Neural-network predictions for possibly hypothetical materials:

formula  space group  system  method  diffusion energy barrier [eV]
Ir2Se3  Pbcn  Ir migration by the vacancy mechanism, charge: 3, path: the easiest  ML-r2SCAN on a learned potential's paths  3.22
Ti9Co2Rh  P2/m  Ti migration by the vacancy mechanism, path: the easiest  ML-r2SCAN on a learned potential's paths  0.51
GeSb4S7  P-3  germanium vacancy hopping, ion charge: 2, path: the easiest  ML-r2SCAN+rVV10 on a learned potential's paths  1.49
GaGe4As  P3m1  Ga migration by the vacancy mechanism, charge: 2, path: the easiest  ML-HSE06 on a learned potential's paths  1.59
Ga5Pb  Cmmm  lead diffusing interstitially, path: the easiest  ML-r2SCAN on a learned potential's paths  0.03
LuTaO4  P2/c  oxygen vacancy hopping, ion charge: -2, path: the easiest  ML-r2SCAN on a learned potential's paths  0.94
MgAlSe2  I-42d  Mg migration by the vacancy mechanism, charge: 1, path: the easiest  ML-HSE06 on a learned potential's paths  0.72
SnBiAs2  R-3m  As migration by the interstitial mechanism, path: the easiest  ML-r2SCAN+rVV10 on a learned potential's paths  0.37